Machine-learning estimates, not calculations

With ML-predicted r²SCAN, we obtain for diffusion of interstitial Hf in monoclinic ZrO2 (charge state 0) a migration barrier of 2.38 eV.
With ML-HSE06, we obtain for the Ba-vacancy pair (Ba_Mg–Va_Mg) in MgO (space group No. 225) (remark: shallow levels aren't counted) a (−/0) CTL above the VBM of 1.4 eV.
With ML-estimated HSE06, we obtain for a Hf substitutional on C paired with a vanadium substitutional on Si in 4H-SiC (space group No. 186) (remark: shallow levels aren't counted) a (−/0) CTL above the VBM of 2.32 eV.
Calculations on Fe on Sn's site next to interstitial Sn in rutile SnO2 (space group P42/mnm) with ML-estimated HSE06 (remark: shallow levels aren't counted) yield a (+/2+) CTL above the VBM of 2.83 eV.
Calculations on the Ag-O pair (Ag_Hf–O_i) in m-HfO2 with ML-estimated HSE06 yield an Eb for (Ag_Hf-O_i)^{3-} formed from Ag_Hf^{3-} + O_i^{0} (positive means attraction) of 0.62 eV.
Calculations on Zn migration by the vacancy mechanism in Si (space group Fd-3m) (diamond-cubic, on Si's site, paired with a vacancy of Si, charge -1) with ML-estimated r²SCAN yield a migration barrier of 1.26 eV.
With ML-predicted HSE06, we obtain for the W-Ga pair (W_Ga–Ga_i) in α-GaN an Eb for (W_Ga-Ga_i)^{2+} formed from W_Ga^{+} + Ga_i^{+} (positive means attraction) of 1 eV.
Calculations on the Mg-Nb pair (Mg_Ga–Nb_Ga) in CuAu-I ordered InGaAs2 (space group No. 115) (chemically ordered alloy) with ML-predicted HSE06 (remark: shallow levels aren't counted) yield a (−/+) CTL below the CBM of 0.04 eV.
Calculations on Hf on Si's site next to I on O's site in α-quartz SiO2 (space group P3221) with ML-estimated HSE06 yield an Eb for (Hf_Si-I_O)^{+} formed from Hf_Si^{0} + I_O^{+} (positive means attraction) of 0.62 eV.
With ML-HSE06, we obtain for P on C's site next to interstitial vanadium (V, which isn't a vacancy) in C (space group Fd-3m) an Eb for Fermi energy at mid-gap (positive means attraction) of -0.23 eV.
With ML-estimated r²SCAN, we obtain for vacancy-assisted diffusion of substitutional Mo on Si sites in C54 TiSi2 a migration barrier of 1.54 eV.
With ML-predicted HSE06, we obtain for the Cu-Cu pair (Cu_Be–Cu_i) in wurtzite BeO an Eb for neutral pair from neutral constituents (positive means attraction) of 5.1 eV.
Calculations on Sn on Hf's site next to a vacancy of Hf in HfSiO4 (space group I41/amd) with ML-HSE06 yield an Eb for (Sn_Hf-Va_Hf)^{+} formed from Sn_Hf^{0} + Va_Hf^{+} (positive means attraction) of 0.02 eV.
Calculations on Ca on In's site next to Sn on In's site in zinc-blende InP (space group F-43m) with estimated HSE06 yield an Eb for neutral pair from neutral constituents (positive means attraction) of 1.65 eV.
Calculations on interstitial vanadium (V, which isn't a vacancy) next to interstitial vanadium (V, which isn't a vacancy) in bixbyite In2O3 (space group Ia-3) with ML-HSE06 yield an Eb for (vanadium_i-vanadium_i)^{3+} formed from vanadium_i^{+} + vanadium_i^{2+} (positive means attraction) of -0.21 eV.
Calculations on the Sr-Y pair (Sr_Al–Y_Al) in theta-Al2O3 with ML-estimated HSE06 yield an Eb for (Sr_Al-Y_Al)^{0} formed from Sr_Al^{0} + Y_Al^{0} (positive means attraction) of 0.2 eV.
Calculations on Ca on Al's site next to interstitial vanadium (V, which isn't a vacancy) in wurtzite AlN (space group P63mc) with ML-estimated HSE06 yield an Eb for (Ca_Al-vanadium_i)^{2+} formed from Ca_Al^{-} + vanadium_i^{3+} (positive means attraction) of 2.14 eV.
With ML-HSE06, we obtain for diffusion of interstitial Si in zinc-blende GaP (charge state 0) a migration barrier of 0.82 eV.
Calculations on the Hf-Hf pair (Hf_Ga–Hf_Ga) in beta-Ga2O3 with ML-predicted HSE06 yield an Eb for Fermi level at the host's own trapped hole's level (positive means attraction) of -0.32 eV.
With ML-predicted HSE06, we obtain for the In-O pair (In_Mo–O_S) in molybdenite (MoS2) (space group No. 194) (remark: shallow levels aren't counted) a (2−/−) CTL below the CBM of 0.91 eV.
Calculations on the Si-Cr pair (Si_O–Cr_i) in InGaZnO4 (space group No. 10) (chemically ordered alloy) with estimated HSE06 (remark: shallow levels aren't counted) yield a (6+/8+) CTL below the CBM of 2.28 eV.
With ML-r²SCAN, we obtain for diffusion of interstitial Au in rhombohedral LaAlO3 (charge state +1) a migration barrier of 1.11 eV.
With ML-predicted HSE06, we obtain for C on O's site next to Zr on Sn's site in alpha-SnO (space group P4/nmm) an Eb for (C_O-Zr_Sn)^{0} formed from C_O^{0} + Zr_Sn^{0} (positive means attraction) of 0.01 eV.
With ML-estimated HSE06, we obtain for the Sb-Ta pair (Sb_Zn–Ta_Zn) in wurtzite ZnO an Eb for Fermi energy at mid-gap (positive means attraction) of -1.86 eV.
With ML-predicted HSE06, we obtain for N on O's site next to interstitial F in rutile GeO2 (space group P42/mnm) (remark: shallow levels aren't counted) a (−/0) CTL above the VBM of 1.54 eV.
Calculations on Mo migration by the vacancy mechanism in ZnSe (space group F-43m) (zinc-blende, on Zn's site, paired with a vacancy of Zn, charge -1) with ML-HSE06 yield a migration barrier of 1.81 eV.
Calculations on diffusion of interstitial Sb in diamond-cubic Ge (charge state +2) with estimated r²SCAN yield a migration barrier of 1.11 eV.
With estimated HSE06, we obtain for the Re-Sb pair (Re_Ge–Sb_Ge) in zinc-blende SiGe (chemically ordered alloy) an Eb for (Re_Ge-Sb_Ge)^{+} formed from Re_Ge^{0} + Sb_Ge^{+} (positive means attraction) of 0.11 eV.
Calculations on the O-Sb pair (O_N–Sb_Si) in Si2N2O (space group No. 36) with ML-predicted HSE06 yield an Eb for Fermi energy at the conduction band edge (positive means attraction) of 0.47 eV.
Calculations on the C-Hf pair (C_O–Hf_La) in A-La2O3 with surrogate HSE06 yield an Eb for neutral pair from neutral constituents (positive means attraction) of 2.58 eV.
Calculations on the Ag-Ba pair (Ag_B–Ba_B) in BN (space group No. 216) with ML-estimated HSE06 yield an Eb for Fermi energy at the valence band edge (positive means attraction) of 1.39 eV.
With ML-estimated r²SCAN, we obtain for diffusion of interstitial Mn in zinc-blende ZnTe (charge state +1) a migration barrier of 0.32 eV.